Machine-learning estimates, not calculations

estimated r2SCAN+rVV10 gives the LiAlGe(110) (F$\bar{4}$3m)/TiO$_2$(110) (P4$_2$/mnm) interface a work of separation of 1 J/m².
estimated r2SCAN+rVV10 predicts that Cmcm HfSi2(021) on Pm-3m HoHg(110) has a work of separation of 2.4 J/m².
estimated r2SCAN+rVV10 gives the Ti$_6$O(10$\bar{1}$0) (P$\bar{3}$1c)/Ti$_2$GaN(0001) (P6$_3$/mmc) interface a work of separation of 4 J/m².
estimated r2SCAN+rVV10 predicts that the Nb$_5$Te$_4$(100) (I4/m)/Pb$_2$O$_3$(10$\bar{2}$) (P2$_1$/c) interface (remark: this method failed a lab check: work of separation) has a work of separation of 0.7 J/m².
estimated r2SCAN+rVV10 gives I-42d CuAlS2(110) on P2/c InTaO4(110) a work of separation of 1.5 J/m².
estimated r2SCAN+rVV10 gives the YB$_6$(110) (Pm$\bar{3}$m)/CuAl$_2$(110) (I4/mcm) interface a work of separation of 2 J/m².
estimated r2SCAN+rVV10 gives the Ti$_5$Se$_4$(100) (I4/m)/Nb$_2$Se(100) (C2/m) interface a work of separation of 1.7 J/m².
estimated r2SCAN+rVV10 predicts that Pmmn Cu3Al(001) on Cmcm LaRh(010) has a work of separation of 2.4 J/m².